# Estimates from a network trained on simulations for known or invented materials (not first-principles results)

Q: What does ML-r2SCAN+rVV10 give for amorphous Mg₄₆C₃₄N₂₀ (2.359 g/cm3) (remark: a learned potential made the glass)?
A: The formation energy is -0.31 eV/atom.

Q: What does ML-r2SCAN+rVV10 give for amorphous Hf67Ni25Co8 oxynitride with 5% N (remark: a learned potential made the glass)?
A: The formation energy is -3.15 eV/atom.

Q: What does ML-r2SCAN+rVV10 give for amorphous Ir79Al12Pb9 oxynitride with 50% N (remark: a learned potential made the glass)?
A: The formation energy is -0.72 eV/atom.

Q: What does ML-r2SCAN+rVV10 give for amorphous Hf94Ta6 oxynitride with 62% N (remark: a learned potential made the glass)?
A: The formation energy is -2.42 eV/atom.

Task: estimate the ML-r2SCAN+rVV10 result for amorphous Ge₀.₅₉La₀.₂₂Al₀.₁₉O₁.₆₄N₀.₁ (remark: a learned potential made the glass).
Answer: formation energy -2.36 eV/atom

Task: estimate the ML-r2SCAN+rVV10 result for amorphous Si₀.₉Ca₀.₁O₀.₆₇N₀.₈₂ (remark: a learned potential made the glass).
Answer: formation energy -1.89 eV/atom

Q: What does ML-r2SCAN+rVV10 give for amorphous Se₅₂Ge₃₆Sb₁₂ (remark: a learned potential made the glass)?
A: The formation energy is -0.13 eV/atom.

Task: estimate the ML-r2SCAN+rVV10 result for amorphous In₄₁S₃₄Se₂₅ (remark: a learned potential made the glass).
Answer: formation energy -0.60 eV/atom

Q: What does ML-r2SCAN+rVV10 give for amorphous Zn57Ga26Sn12Ge5 oxide (remark: a learned potential made the glass)?
A: The formation energy is -1.73 eV/atom.

Q: What does ML-r2SCAN+rVV10 give for amorphous Si₀.₅₂Al₀.₄₈O₁.₃₅N₀.₂₈ (remark: a learned potential made the glass)?
A: The formation energy is -2.69 eV/atom.

Q: What does ML-r2SCAN+rVV10 give for amorphous CaO/Al₂O₃-doped HfO₂ (17.3 mol% CaO and 2 mol% Al₂O₃) (remark: a learned potential made the glass)?
A: The formation energy is -3.68 eV/atom.

Task: estimate the ML-r2SCAN+rVV10 result for amorphous Hf₀.₅₁Sc₀.₂₅La₀.₂₄O₁.₁₁N₀.₄₃ (remark: a learned potential made the glass).
Answer: formation energy -3.17 eV/atom

Q: What does ML-r2SCAN+rVV10 give for amorphous Zn₀.₅₁In₀.₄₃Sn₀.₀₆O₁.₂₇₅ (remark: a learned potential made the glass)?
A: The formation energy is -1.67 eV/atom.

Q: What does ML-r2SCAN+rVV10 give for amorphous SiO₂-Al₂O₃-Li₂O-B₂O₃ (14 mol% Al₂O₃, 13.3 mol% Li₂O and 6 mol% B₂O₃, balance SiO₂) (remark: a learned potential made the glass)?
A: The formation energy is -2.92 eV/atom.

Q: What does ML-r²SCAN give for amorphous Si73Au14B13 (remark: a learned potential made the glass)?
A: The formation energy is 0.21 eV/atom.

Q: What does ML-r2SCAN+rVV10 give for amorphous SiO₂-P₂O₅-BaO-GeO₂ (18.4 mol% BaO, 14.9 mol% P₂O₅ and 6.9 mol% GeO₂, balance SiO₂) (remark: a learned potential made the glass)?
A: The formation energy is -2.80 eV/atom.

Q: What does ML-r2SCAN+rVV10 give for amorphous Te₇₉S₁₂Y₉ (remark: a learned potential made the glass)?
A: The formation energy is -0.12 eV/atom.

Task: estimate the ML-r2SCAN+rVV10 result for amorphous HfO₂-La₂O₃-Y₂O₃ (16.4 mol% La₂O₃ and 9.4 mol% Y₂O₃, balance HfO₂) (remark: a learned potential made the glass).
Answer: formation energy -3.77 eV/atom

Task: estimate the ML-r2SCAN+rVV10 result for amorphous Zn₈₂N₁₈ (2.280 g/cm3) (remark: a learned potential made the glass).
Answer: formation energy 0.09 eV/atom

Q: What does ML-r²SCAN give for amorphous Na57Zr28Al15 (remark: a learned potential made the glass)?
A: The formation energy is 0.08 eV/atom.

Task: estimate the ML-r2SCAN+rVV10 result for amorphous Te₅₇Se₂₅Zn₁₈ (remark: a learned potential made the glass).
Answer: formation energy -0.12 eV/atom

Q: What does ML-r2SCAN+rVV10 give for amorphous Si₀.₅₉Y₀.₂₄Hf₀.₁₇O₁.₄₉N₀.₂₆ (remark: a learned potential made the glass)?
A: The formation energy is -2.99 eV/atom.

Task: estimate the ML-r2SCAN+rVV10 result for amorphous Te₃₉S₃₁Sb₃₀ (remark: a learned potential made the glass).
Answer: formation energy -0.06 eV/atom

Task: estimate the ML-r2SCAN+rVV10 result for amorphous Ga₄₀As₃₆Te₂₄ (remark: a learned potential made the glass).
Answer: formation energy -0.18 eV/atom